Rough figures, taken from calculations and perturbed at random.

Next is a defect pair of F on the O site and interstitial H (F$_{O}$–H$_{i}$) in wurtzite BeO (P6$_3$mc), where approximate HSE puts the metastable transition level ε(2+/+) measured down from the CBM at 4.31 eV.
Property: valence band offset (AlAs relative to Cd$_{0.25}$Mg$_{0.75}$S$_{0.9375}$Te$_{0.0625}$); system: the AlAs–Cd$_{0.25}$Mg$_{0.75}$S$_{0.9375}$Te$_{0.0625}$ heterointerface on a (110) GaAs substrate; approximate HSE06+SOC value: 1.1 eV.
Approximate r²SCAN puts the change in the band offsets of Al$_{0.25}$Ga$_{0.75}$As relative to GaAs for Bi replacing As at the interface between Al$_{0.25}$Ga$_{0.75}$As and the GaAs(001) substrate (0.78×10¹⁴ per cm²) at -0.01 eV.
The predicted transition level ε(0/-) measured down from the CBM for a defect pair of Ca on the Zr site and an O vacancy defect (Ca$_{Zr}$–Vac$_{O}$) in monoclinic ZrO$_2$, using approximate HSE, is about 1.03 eV.
Entry for Al on B's site next to B on N's site in h-BN (P63/mmc) (remark: Al_B–B_N(+3) may not be converged; B_N(+1) may not be converged): approximate HSE pairing energy for (Al$_{B}$-B$_{N}$)$^{•••}$ formed from Al$_{B}^{×}$ + B$_{N}^{•}$ + 2 h⁺ (positive if bound) = about 2.98 eV.
For a system consisting of C on O's site next to Sn on Hf's site in monoclinic HfO2 (P21/c), the approximate r²SCAN energy of the lowest-lying structure found with net charge -2 and pair distance 4.02 Å, referenced to the closest pair is about 1.05 eV.
The short answer is that the approximate r²SCAN interfacial segregation energy relative to bulk GaAs for Cd in place of Ga or In at the interface of In0.25Ga0.75As on GaAs(001) (1.56×10¹⁴ per cm²) is about -0.3 eV.
The approximate r²SCAN highest transition-state energy among solute hops for migration of the Ti$_{Zr}$–Vac$_{Zr}$ pair in monoclinic ZrO$_2$ (4- charge state) is about 2.07 eV.
With exchange and correlation described by approximate HSE, the pairing energy for (S$_{O}$-Na$_{i}$)$^{×}$ formed from S$_{O}^{×}$ + Na$_{i}^{×}$ (positive if bound) for a defect pair of S on the O site and interstitial Na (S$_{O}$–Na$_{i}$) in α-quartz SiO$_2$ (P3$_2$21) is about 0.66 eV.
Applied to Be hopping between interstitial positions in orthorhombic Si$_2$N$_2$O (2+ charge state), approximate r²SCAN gives the upper limit on E$_{mig}$ for 3D diffusion as about 3.3 eV.
The approximate r²SCAN energy of the lowest-lying structure found with net charge +2 and pair distance 3.22 Å, referenced to the closest pair for Cl on O's site next to Zr on Al's site in alpha-Al2O3 (R-3c) is about -0.28 eV.
Method: approximate HSE06+SOC; property: valence band offset (GaAs$_{0.4375}$Sb$_{0.5625}$ relative to Zn$_{0.375}$Cd$_{0.625}$Se); structure: the GaAs$_{1-x}$Sb$_x$ (x = 0.5625)–Zn$_x$Cd$_{1-x}$Se (x = 0.375) heterointerface on a (110) InP substrate; value: 1.37 eV.
According to approximate r2SCAN+rVV10, the work of separation W$_{sep}$ for an Y$_5$Ge$_3$(0001)/Cu$_3$Al(001) stack equals 2.1 J m-2.
Within approximate r²SCAN, the pairing energy for (O$_{N}$-H$_{i}$)$^{•}$ formed from O$_{N}^{•}$ + H$_{i}^{×}$ (positive if bound) for O on N's site next to interstitial H in h-BN (P63/mmc) comes to about 0.50 eV.
The approximate r²SCAN number for the per-defect segregation energy of the C-doped Mo Σ11(113) GB (interstitial site 3) is about -1.5 eV.
For a system consisting of a defect pair of Si on the Hf site and Y on the Hf site (Si$_{Hf}$–Y$_{Hf}$) in HfO$_2$ (Pca2$_1$), the approximate HSE pairing energy for neutral pair from neutral constituents (positive if bound) is 0.51 eV.
Property: migration barrier in all three dimensions; system: B migration by the interstitial mechanism in GeO2 (P3121, α-quartz, charge +1); approximate r²SCAN value: 2.64 eV.
